# Learned estimates of DFT results for possibly hypothetical materials (not calculations)

[ML-HSE] Cl4Rb2Sr (#62): predicted bandgap energy = 6.34 eV
[ML-r²SCAN] RuHf–a-Al2O3 interface (remark: a learned potential made the glass; this method failed a lab check): gate electrode EWF = 3.79 eV
[ML-r²SCAN] O6Sn2Zr(310) surface (#58): ionization potential = 7.43 eV
[ML-r²SCAN on a learned potential's paths] rock salt dysprosium monoselenide, vacancy-mediated selenium self-diffusion, path: the easiest: diffusion energy barrier = 1.63 eV